Neural-network predictions for possibly hypothetical materials (not simulated directly):

| compound | theory | remark | work of separation [J/m²] |
|---|---|---|---|
| film of cubic iron(110) on rhombohedral NaTmS2(10-14), lattice match 2 | ML-r2SCAN+rVV10 | this method failed a lab check | 1.31 |
| film of C15 HfMo2(100) on tetragonal lanthanum copper oxyselenide (102) | ML-r2SCAN+rVV10 | this method failed a lab check | 2.47 |